Estimated by a model fitted to DFT

When Si on Ga's site next to interstitial Cu in wurtzite GaN (space group P63mc) is calculated with surrogate HSE06 hybrid DFT (remark: shallow levels aren't counted), the E(+3/+2) - E_VBM is 0.02 eV.
We ran estimated r2SCAN meta-GGA on Pdᵢ migration in elemental silicon (Si) (+1 charge state) and found that its migration barrier is 0.26 eV.
We ran ML-predicted HSE06 hybrid DFT on a complex of an Au dopant on a C site and a Sb dopant on a C site (Au_{C}–Sb_{C}) in zinc blende carborundum and found that its Eb for (Au_{C}–Sb_{C}) (q = +2) formed from Au_{C} (q = +1) + Sb_{C} (q = +1) (positive means attraction) is 0.02 eV.
We ran ML-predicted HSE06 hybrid DFT on a complex of a B dopant on a Si site and a Sc dopant on a Si site (B_{Si}–Sc_{Si}) in alpha-quartz silicon(IV) oxide (space group P3₂21, trigonal) and found that its Eb for neutral defects (positive means attraction) is 1.49 eV.
When W on Ga's site next to a vacancy of As in zinc-blende GaAs (space group F-43m) is calculated with ML-predicted HSE06 hybrid DFT, the Eb for (W_{Ga}–V_{As}) (q = 0) formed from W_{Ga} (q = +1) + V_{As} (q = -1) (positive means attraction) is 1.46 eV.
We ran estimated r2SCAN meta-GGA on Nᵢ migration in hafnium(IV) oxide (HfO₂) (space group P2₁/c, monoclinic) (monoclinic, -3 charge state) and found that its migration barrier is 2.33 eV.
We ran ML-r2SCAN meta-GGA on V_{Co}-mediated C_{Co} diffusion in cobalt disilicide (CoSi₂) (space group Fm3̄m, cubic) (fluorite-type) and found that its migration barrier is 3.13 eV.
When a complex of a Sr dopant on an Al site and a Te dopant on an O site (Sr_{Al}–Te_{O}) in corundum (aluminum(III) oxide) is calculated with estimated HSE06 hybrid DFT (remark: shallow levels aren't counted), the E(+1/0) - E_VBM is 2.45 eV.
We ran surrogate HSE06 hybrid DFT on Hfᵢ migration in zinc telluride (ZnTe) (+4 charge state) and found that its migration barrier is 1.77 eV.
We ran ML-HSE06 hybrid DFT on P on Cd's site next to S on Te's site in zinc-blende CdTe (space group F-43m) and found that its Eb for Fermi energy at the valence band edge (positive means attraction) is 0.3 eV.
We ran ML-HSE06 hybrid DFT on a complex of a Si substitutional and a Ti substitutional (Si_{C}–Ti_{C}) in diamond (carbon) (remark: shallow levels aren't counted) and found that its E_CBM - E(0/-1) is 0.94 eV.
We ran surrogate HSE06 hybrid DFT on Cl on N's site next to interstitial Cu in BN (space group F-43m) and found that its Eb for (Cl_{N}–Cuᵢ) (q = +1) formed from Cl_{N} (q = +1) + Cuᵢ (q = 0) (positive means attraction) is 2.62 eV.